Estimates, from a fitted model

For each compound: ML-estimated band gap E_g [electronvolts]; ML-estimated bulk modulus [GPa]; ML-estimated melting temperature T_m [kelvins]; ML-estimated Debye temperature Θ_D [K]; ML-estimated enthalpy of formation from the elements [eV/at.]
Rb1.46K0.54NiO2 2.49, 29.6, 1100, 219, -1.4
Sc0.95In0.05F3 8.92, 63, 1800, 461, -4.2
CdPO3 4.66, 88, 1300, 339, -2.1
K3YB2O6 5.35, 60, 1500, 399, -2.8
BaZn2GaAsP2 0.82, 56, 1400, 302, -0.66
Rb1.8Tl0.2PtCl6 2.01, 14.4, 750, 145, -1.4
NaSrYTe3 2.34, 31.8, 1500, 193, -1.6
CsHgBiSe3 1.41, 19.5, 900, 122, -0.62